Estimated by a model fitted to DFT

fcc Ag(100)/tetragonal TaP(001) stack
functional: ML-r²SCAN+rVV10
work of interfacial separation: 3 J/m^2

bcc Cr(100)/hexagonal WC(10-11) stack
functional: ML-r²SCAN+rVV10
work of interfacial separation: 4.5 J/m^2

monoclinic Co2Al9(101)/rhombohedral MoS2(0001) stack
functional: ML-r²SCAN+rVV10
remark: this method failed a lab check: work of separation
work of interfacial separation: 1.2 J/m^2

hexagonal AlB2(10-12)/cubic InP(110) stack
functional: ML-r²SCAN+rVV10
remark: this method failed a lab check: work of separation
work of interfacial separation: 1.2 J/m^2

P41212 SiO2(100) on Fm-3m Mg2Sn(110)
functional: ML-r²SCAN+rVV10
work of interfacial separation: 2.8 J/m^2

orthorhombic PtGe2(110)/trigonal Sc2C(0001) stack
functional: ML-r²SCAN+rVV10
work of interfacial separation: 2.8 J/m^2

trigonal Nd2O2S(0001)/monoclinic Al2O3(100) stack
functional: ML-r²SCAN+rVV10
work of interfacial separation: 0.8 J/m^2

Fe(110) on TaN-ended TaN(0001) (ε-TaN structure)
functional: ML-r²SCAN+rVV10
remark: this method has passed no lab check, and failed one on pairs that react
work of separation (WoS): 3.1 J/m^2